Within ML-r2SCAN, from the Fermi surface, InAg3 (space group Im-3m, no. 229) is found to have a directionally averaged Drude plasma energy of 8.64 eV.